formula & theory & remark & tensile modulus [GPa] \\
\hline
melt-quenched amorphous SiCaON (35.1 at.% Si, 4.8 at.% Ca, 30 at.% O and 30 at.% N) & ML-r2SCAN+rVV10 & a learned potential made the glass & 143 \\
melt-quenched amorphous SiHfLaON (18.3 at.% Si, 11.3 at.% Hf, 7 at.% La, 50.7 at.% O and 12.7 at.% N) & ML-r2SCAN+rVV10 & a learned potential made the glass & 105 \\
amorphous Zr79N12H9 at 2.447 g/cm³ & ML-r2SCAN+rVV10 & a learned potential made the glass & 102 \\
amorphous Si28Te61S11 & ML-r2SCAN+rVV10 & a learned potential made the glass & 15.3 \\